A fitted model's guesses for materials that may not exist (not simulated directly).

| Compound | Space group | Theory | Result |
|---|---|---|---|
| LiCaAsO₄ | P31c | ML-r2SCAN | E_form -2.33 eV/atom |
| CsNbO₃ (cesium niobate) | C2/m | ML-r2SCAN | effective mass of holes 7.6 m_0 |